## Bi7Ir3O18 [Cm]
ML-r²SCAN, from the Fermi surface results
average Drude plasma frequency: 1.02 eV

## Na2Be5Sn2Ge3As10 [P21, No. 4], temperature: 300
ML-r²SCAN results
isotope-pure κ_ph at T = 300 K, averaged over directions (BTE, r2SCAN): 3.5 W/(m·K)